Surrogate-model predictions

ML-estimated HSE06 predicts that B at a site normally held by Si and the F-on-C substitution side by side in 4H-SiC (P63mc) has a binding energy evaluated at mid-gap of 2.22 eV.